Rough figures, taken from calculations and perturbed at random.

Within the approximate PBE0 approximation, the (+/0) defect level above the top of the valence band for Zr_Al-Mg_Al in corundum (aluminum(III) oxide) takes the value about 1.15 eV.
Turning to F on O's site next to a vacancy of Zr in monoclinic ZrO2 (P21/c) (remark: the host may rearrange around F_O–v_Zr(0); F_O–v_Zr can rearrange into a lower defect), the approximate HSE06 (0/3-) defect level below the bottom of the conduction band amounts to 3.06 eV.
Using approximate HSE06, we find that the metastable (-/2-) defect level below the bottom of the conduction band for Ca_Zr-Al_Zr in monoclinic zirconium(IV) oxide (P21/c, #14) (remark: the host may rearrange around Al_Zr–Ca_Zr(-1)) is about 3.35 eV.
The approximate r2SCAN number for the E_rel (lowest found at r = 4.33 Å, q = -2, zero at the nearest pair) of a vacancy of Ge next to a vacancy of O in rutile GeO2 (P42/mnm) (remark: v_Ge–v_O can rearrange into a lower defect) is about 1.44 eV.
The solute–vacancy binding energy E_b (E_b > 0 for attraction) obtained with approximate r2SCAN for vacancy-assisted diffusion of substitutional vanadium on Rh sites in fcc elemental rhodium (Fm-3m, #225) is -0.10 eV.
Next is Ge on Si's site next to interstitial Co in diamond cubic Si (Fd-3m) (remark: at or just beyond a band edge in HSE06), where approximate HSE06 puts the (+/0) defect level above the top of the valence band at about 1.48 eV.
This section concerns the boron dopant replacing silicon at film site 11, next to 7 Ti and 2 Si atoms, in sample 7 of an amorphous Ti0.50Si0.50 contact to silicon, whose segregation energy with respect to a bulk site in approximate HSE06 + SOC is about -0.36 eV.
The association energy for La_Hf⁻ + H_i⁺ ⇌ (La_Hf–H_i)⁰ (energy cost of separating the pair) obtained with approximate PBE0 for H_i-La_Hf in hafnium(IV) silicate (I41/amd, #141) is 0.4 eV.
The short answer is that the approximate r2SCAN migration energy in the (0 0 1) plane for B hopping between interstitial positions in bulk 2H-moly disulfide (P63/mmc, #194, charge state -1) is 1.0 eV.
Evaluating the electron injection barrier for ScAu on top of AlGaSb2 (001) (remark: this method failed its lab check) with approximate r²SCAN with HSE06 band edges gives about 0.20 eV.
The predicted metastable (2-/3-) defect level below the bottom of the conduction band for Sn on Hf's site next to interstitial N in monoclinic HfO2 (P21/c), using approximate HSE06, is 2.25 eV.
The approximate r²SCAN (VASP, relaxed) value of the segregation energy with respect to a bulk site for Al for Si in plane 4 (site 3, with 4 Si as neighbours) at a contact of amorphous Ti0.50Si0.50 on Si, wide sample 3 is -0.79 eV.
If approximate HSE06 + SOC is used for an Al0.0625Ga0.9375As0.5P0.5/In0.1875Al0.75Ga0.0625P heterostructure on a (001) AlAs0.25P0.75 substrate, the resulting valence band lineup (Al0.0625Ga0.9375As0.5P0.5 measured from In0.1875Al0.75Ga0.0625P) is 0.71 eV.
For v_S-Na_Zn in zinc-blende ZnS, approximate HSE06 gives the metastable (0/-) defect level below the bottom of the conduction band as 2.0 eV.
In this work, the segregation energy from bulk In0.5Ga0.5As for Zn in place of Ga or In at the interface of In0.5Ga0.5As on InP(001) (0.72×10¹⁴ per cm²) at the approximate r2SCAN level is -0.1 eV.
The approximate r²SCAN+rVV10 work of separation W_sep for V2AlC (0001) (P63/mmc) grown on ScAl3C3 (0001) (P63/mmc) (remark: this method failed a lab check: work of separation) is about 1.80 J m⁻².
